ScGe$_{3}$ (#63) was studied in ML-PBEsol + SOC, where its bulk resistivity at room temperature equals 21.6 μΩ-cm.
Within ML-r2SCAN+rVV10, CsCd2Cl5 (Cmcm) is found to have an estimated electronic band gap of 3.43 eV.
Rb2GdScO4 (Pbcn) was studied in ML-DFT-HSE06, where its estimated electronic band gap equals 4.97 eV.
Within ML-DFT-r2SCAN, CaRh$_{2}$As$_{2}$ (#139) is found to have a modulus of elasticity in shear of 42.1 GPa.
amorphous SiO2/HfO2 with an oxide layer of 50% Al and 50% Zr was studied in ML-DFT-r2SCAN (remark: a learned potential made the glass; this method failed a lab check; the HfO2 is largely crystalline), where its gate threshold voltage shift equals 0.038 V.
Mn$_{2}$(SeO$_{3}$)F$_{2}$ (#62) was studied in ML-DFT-r2SCAN, where its static dielectric constant equals 8.3.
Within ML-DFT-HSE06, YPS4 (I41/acd) is found to have an estimated electronic band gap of 3.23 eV.
The (01-15) surface of BaMnSbP (P-3m1) was studied in ML-DFT-r2SCAN, where its electron work function equals 3.37 eV.
The $\mathrm{Mg_{Ga}}$ defect in AgCuInGaTe$_{4}$ (#82) was studied in ML-r2SCAN+rVV10 with HSE06 band edges (remark: further charges may be stable), where its (-/0) acceptor level above the valence band equals 0.03 eV.
ZnSe (001) with a ScRu overlayer was studied in ML-r2SCAN with HSE06 band edges (remark: this method failed a lab check), where its barrier height Φ$_{Bn}$ equals 0.73 eV.
Mg$_{14}$NbBi$_{2}$ (#187) was studied in ML-DFT-r2SCAN, where its modulus of elasticity in shear equals 19.9 GPa.
Within ML-DFT-r2SCAN, one calcium and one molybdenum atom with their lattice sites swapped in Ca$_{3}$MoO$_{6}$ (#14) (charge: 0) is found to have an antisite pair formation energy (nearby sites) of 3.77 eV.
Within ML-DFT-r2SCAN, a (231) slab of MgPd$_{4}$ (#87) is found to have an electron work function of 4.64 eV.
Within ML-DFT-r2SCAN, nickel containing dissolved molybdenum at 750 kelvin is found to have an intergranular segregation free energy of -0.28 eV.
Y$_{2}$HfH$_{7}$ (#164) was studied in ML-DFT-r2SCAN, where its modulus of elasticity in shear equals 58 GPa.
Within ML-DFT-r2SCAN, K2CaP2PtWO12 (P-1) is found to have a static dielectric constant of 8.6.